{"compound": "melt-quenched amorphous SnO₂-In₂O₃-Lu₂O₃ (molar ratio 54:26.3:19.7)", "method": "ML-r2SCAN+rVV10", "remark": "a learned potential made the glass", "density [g cm⁻³]": 7.44}
{"compound": "VH2 on InAs(110)", "method": "ML-r2SCAN", "interfacial energy per unit area (γ_int) [J/m^2]": 1.22}
{"compound": "Mg₂Cr₃N₅", "space_group": "R3m, rhombohedral", "system": "neutral vacancy on the N sublattice, N-rich limit", "method": "ML-r2SCAN", "formation energy [eV]": 0.52}
{"compound": "Sr₄CoRe₂O₁₂", "space_group": "Cm, monoclinic", "method": "ML-r2SCAN+U", "estimated band gap [eV]": 1.36}
{"compound": "Ti₄H₈As₁₆O₂", "space_group": "P1̄, triclinic", "method": "ML-r2SCAN+rVV10", "ΔEf [eV per atom]": -0.54}
{"compound": "Zr₃Nb₃CoSn₃", "space_group": "Cm, monoclinic", "system": "(110) surface", "method": "ML-r2SCAN", "E_vac − EF [eV]": 4.05}
{"compound": "LuMg(100) (Pm3̄m)/GeO₂(101) (P4₂/mnm) stack, fit 2", "method": "ML-r2SCAN+rVV10 with HSE06 band edges", "remark": "this method failed a lab check", "Ec − EF at the interface [eV]": 0.04}
{"compound": "Pd(001) on TeO2(101) (paratellurite structure)", "method": "ML-r2SCAN+rVV10 with HSE06 band edges", "Ec − EF at the interface [eV]": 1.94}
{"compound": "YZr₃O₃N₃", "space_group": "I2₁3, cubic", "system": "(110) surface", "method": "ML-r2SCAN+rVV10", "γ_surf [J/m^2]": 1.59}
{"compound": "Sr₂Mn₂GeO₈", "space_group": "C2/m, monoclinic", "system": "(110) surface, from the bulk band edges", "method": "ML-HSE06", "IP [eV]": 6.02}
{"compound": "NiPd₆Pt₈Rh", "space_group": "Cmmm, orthorhombic", "method": "ML-r2SCAN", "estimated band gap [eV]": 0.00}
{"compound": "Au(100) (Fm3̄m)/Bi₂SiO₅(100) (Cmc2₁) stack", "method": "ML-r2SCAN+rVV10 with HSE06 band edges", "remark": "this method failed a lab check", "Ec − EF at the interface [eV]": 1.04}
{"compound": "LaCu₂(0001) (P6/mmm)/TiB₂(101̄2) (P6/mmm) stack", "method": "ML-r2SCAN+rVV10", "remark": "this method failed a lab check", "work of separation [J/m^2]": 3.69}
{"compound": "bilayer NiBr₂O₆", "method": "ML-r2SCAN+rVV10", "remark": "this method failed a lab check", "work of separation [J/m^2]": 0.489}
{"compound": "Na₂Cu₂B₁₂O₂₁", "space_group": "C2/c, monoclinic", "system": "interstitial N", "method": "an ML model of the study of a defect (r2SCAN+rVV10, against HSE06's band edges)", "remark": "further charges may be stable", "defect formation energy E_f (EF at midgap, most favorable chemical potentials) [eV]": 4.28}
{"compound": "HfMo₂O₈", "space_group": "C2/c, monoclinic", "system": "Nb dopant on a Hf site", "method": "ML-r2SCAN with HSE06 band edges", "remark": "further charges may be stable", "acceptor ionization energy (0/−) [eV]": 4.02}
{"compound": "K₂Tl₃CoSe₄", "space_group": "R3̄m, rhombohedral", "method": "ML-r2SCAN+rVV10", "electron effective mass [m_e]": 2.51}
{"compound": "CuAlO₂(011̄2) (R3̄m) with a Li₃Sb(100) (Fm3̄m) overlayer", "method": "ML-r2SCAN+rVV10 with HSE06 band edges", "barrier height for holes going from Li₃Sb to CuAlO₂ [eV]": 2.72}
{"compound": "VAs₄", "space_group": "C2/c, monoclinic", "system": "(010) surface", "method": "ML-r2SCAN", "E_vac − EF [eV]": 4.80}
{"compound": "Tl₃Rh gate electrode on amorphous ZrO₂, with 4.5 interfacial O atoms per nm²", "method": "ML-r2SCAN", "remark": "a learned potential made the glass", "rigid work of separation [J/m^2]": 1.99}
{"compound": "crystalline HfWC2 on amorphous HfSiO4 with 4.5 O/nm² between them", "method": "ML-r2SCAN", "remark": "a learned potential made the glass; this method failed a lab check", "effective metal work function [eV]": 4.15}
{"compound": "BCl₃", "space_group": "P6₃/m, hexagonal", "system": "(303̄2) surface", "method": "ML-r2SCAN+rVV10", "γ_surf [J/m^2]": 0.08}
{"compound": "AgCuAl₂Te₂Se₂", "space_group": "C2, monoclinic", "system": "(110) surface", "method": "ML-r2SCAN+rVV10", "γ_surf [J/m^2]": 0.49}
{"compound": "Ce₂Re₃Si₅", "space_group": "P4/mnc, tetragonal", "method": "ML-r2SCAN", "ħω_p [eV]": 1.41}
{"compound": "Ca2SnO4", "space_group": "Pbam", "method": "ML-r2SCAN", "effective mass of a hole (m*h) [m_e]": 3.15}
{"compound": "1L-BiOBr on an Os(0001) electrode", "method": "ML-r2SCAN+rVV10 with HSE06 band edges", "remark": "this method failed a lab check", "Ec − EF at the interface [eV]": -0.36}
{"compound": "Ca₄Zr₄Ge₇O₂₄(CO₄)", "space_group": "P1, triclinic", "method": "ML-HSE06", "ΔEf [eV per atom]": -2.49}
{"compound": "K(110)/ZnTiO₃(101̄4)", "method": "ML-r2SCAN+rVV10", "remark": "this method failed a lab check", "work of separation [J/m^2]": 0.84}
{"compound": "CaAg₂O₄", "space_group": "Pbcm, orthorhombic", "method": "ML-r2SCAN", "effective mass of a hole (m*h) [m_e]": 3.6}
{"compound": "ZrRu(100) (Pm3̄m)/CdTe(110) (F4̄3m) stack", "method": "ML-r2SCAN+rVV10", "remark": "this method failed a lab check", "work of separation [J/m^2]": 2.16}
{"compound": "CuRhSe2", "space_group": "R-3m", "method": "ML-r2SCANh", "static dielectric constant κ": 12.6}
{"compound": "BaTb₂Ir₆", "space_group": "P3̄m1, trigonal", "method": "ML-r2SCAN", "bulk elastic modulus [GPa]": 164}